Compound & Method & Remark & Electron barrier [eV] \\
\hline
Sn(100) contact to monolayer MoTe2 & ML-r²SCAN+rVV10 with HSE06 band edges & this method failed a lab check & 0.6 \\
TaSe2 contact to monolayer ZrNCl & ML-r²SCAN+rVV10 with HSE06 band edges & this method failed a lab check & 1.0 \\
As(0001) contact to monolayer PtTe2 & ML-r²SCAN+rVV10 with HSE06 band edges & this method failed a lab check & 0.4 \\
Ru(10-10) contact to monolayer arsenene & ML-r²SCAN+rVV10 with HSE06 band edges & this method failed a lab check & 1.0 \\
PdBi2 contact to monolayer GeSe & ML-r²SCAN+rVV10 with HSE06 band edges & this method failed a lab check & 0.7 \\
Ti2CCl2 contact to monolayer MoTe2 & ML-r²SCAN+rVV10 with HSE06 band edges & this method failed a lab check & 1.0 \\
monolayer MoS2 on W(100) & ML-r²SCAN+rVV10 with HSE06 band edges & this method failed a lab check & 0.8 \\
monolayer h-BN on Ir(100) & ML-r²SCAN+rVV10 with HSE06 band edges & this method failed a lab check & 3.8 \\